Rough figures, taken from calculations and perturbed at random

| Compound | System | Theory | Energy gain upon Zr_Si(0) + Zr_Si(0) → Zr_Si–Zr_Si(0) [eV] |
|---|---|---|---|
| alpha-quartz SiO2 | single Zr atom replacing Si immediately neighbouring substitutional Zr on the Si site | approximate HSE06 | 0.02 |